Rough figures, taken from calculations and perturbed at random

Task: estimate the approximate HSE06 result for a complex of Ga replacing an Al atom and substitutional Hf on the Al sublattice in alpha-Al2O3 (R-3c).
Answer: energy lowering upon pairing, Ga_Al(0) + Hf_Al(+1) → Ga_Al–Hf_Al(+1) 0.05 eV

Q: What does approximate HSE06 give for the Hf vacancy in monoclinic HfO2 (remark: v_Hf(+1) can rearrange into a lower defect; the host may rearrange around v_Hf(+1); a lower state of v_Hf(+1) may be missing; the host may rearrange around v_Hf(0))?
A: The transition level for +1/0 relative to the VBM is 0.32 eV.

Q: What does approximate HSE06 give for cadmium replacing a gallium atom paired with lithium substituting for gallium in wurtzite GaN (remark: the host may rearrange around Cd_Ga–Li_Ga(0))?
A: The binding energy for Cd_Ga(0) + Li_Ga(0) → Cd_Ga–Li_Ga(0) is 0.77 eV.

Task: estimate the approximate HSE06 result for the S_O-F_i pair in α-quartz SiO2 (remark: F_i can rearrange into a lower defect).
Answer: binding energy of the neutral pair 2.21 eV